Machine-learning estimates, not calculations

Crystal & Theory & Remark & Work of separation [J/m²] \\
\hline
tetragonal indium bismuthide (001)/tetragonal dimolybdenum boride (001) stack & estimated r²SCAN+rVV10 & - & 2.36 \\
P63/mmc Ti2AlN(0001) on Pm-3m ScAl3(110) & estimated r²SCAN+rVV10 & - & 3.63 \\
tetragonal molybdenum disilicide (110)/trigonal hafnium ditelluride (0001) stack & estimated r²SCAN+rVV10 & - & 0.83 \\
AuCu3-type TmIn3(100)/hexagonal Nb5N6(10-10) stack & estimated r²SCAN+rVV10 & - & 2.98 \\
Pmmn Cu3Al(001) on Fm-3m NdS(100) & estimated r²SCAN+rVV10 & - & 1.7 \\
cubic ScPd3(100)/monoclinic molybdenum dioxide (010) stack & estimated r²SCAN+rVV10 & - & 2.38 \\
fcc palladium(111)/hexagonal CaAgAs(10-10) stack & estimated r²SCAN+rVV10 & this method failed a lab check: work of separation & 2.81 \\
P2/c ScTaO4(11-1) on C2/m HgCdO2(100) & estimated r²SCAN+rVV10 & - & 1.64 \\